Learned estimates of DFT results for known or invented materials (not simulated directly)

formula  method  remark  Young's modulus (Y) [GPa]
amorphous Ge₀.₂₅Si₀.₃₃S₀.₄₂  ML-r²SCAN+rVV10  a learned potential made the glass  41
a-TiO2-WO3-ZrO2 (molar ratio 80:14:6)  ML-r²SCAN+rVV10  a learned potential made the glass  103
amorphous Ba₀.₆₄Hf₀.₂Al₀.₁₆O₁.₂₈  ML-r²SCAN+rVV10  a learned potential made the glass  53
amorphous Mg53Cu47 oxide  ML-r²SCAN+rVV10  a learned potential made the glass  101
amorphous In₀.₈₃Zn₀.₀₉Ge₀.₀₈O₁.₄₉₅  ML-r²SCAN+rVV10  a learned potential made the glass  105
amorphous LaZrOxNy (La:Zr = 71:29, O:N = 76:24)  ML-r²SCAN+rVV10  a learned potential made the glass  85
amorphous Fe₀.₈₉B₀.₁₁  ML-DFT (r2SCAN)  a learned potential made the glass; the modulus is about 15% above a fully relaxed glass's  156
amorphous SiAlOxNy (Si:Al = 91:9, O:N = 34:66)  ML-r²SCAN+rVV10  a learned potential made the glass  200
amorphous W₀.₇₆Mo₀.₁₆B₀.₀₈  ML-DFT (r2SCAN)  a learned potential made the glass; the modulus is about 15% above a fully relaxed glass's  229
amorphous Si56La26Mg18 oxide  ML-r²SCAN+rVV10  a learned potential made the glass  80
amorphous W₀.₆₄Mo₀.₂₉La₀.₀₇  ML-DFT (r2SCAN)  a learned potential made the glass; the modulus is about 15% above a fully relaxed glass's  157
amorphous Sn₀.₄₁Al₀.₃₁Zn₀.₂₃Ga₀.₀₅O₁.₅₉  ML-r²SCAN+rVV10  a learned potential made the glass  131
amorphous AlSiOxNy (Al:Si = 62:38, O:N = 55:45)  ML-r²SCAN+rVV10  a learned potential made the glass  183
amorphous Hf₀.₈₆W₀.₁₄O₂.₁₄  ML-r²SCAN+rVV10  a learned potential made the glass  121
amorphous Hf₀.₅La₀.₂₉Al₀.₂₁O₁.₇₅  ML-r²SCAN+rVV10  a learned potential made the glass  118
amorphous Si₀.₇₈Ba₀.₂₂O₁.₇₈  ML-r²SCAN+rVV10  a learned potential made the glass  56